{"formula": "MoSiN3H", "sg": "R3m, No. 160", "case": "Pt substitutional on H", "xc": "ML-DD-RSH-CAM", "remark": "further charges may be stable", "E(-/0) - E_VBM [eV]": 1.96}
{"formula": "ordered Ba4HfSe5.5S0.5", "sg": "Cm, No. 8", "case": "Sb substitutional on S", "xc": "ML-DD-RSH-CAM", "remark": "further charges may be stable", "E(-/0) - E_VBM [eV]": 1.73}